# Predictions of a model fitted to DFT (not simulated directly)

At the ML-r2SCAN with HSE06 band edges level, the interface between Ta and c-BN(110) (remark: this method failed a lab check) shows a Schottky barrier height for electrons of 3.14 eV.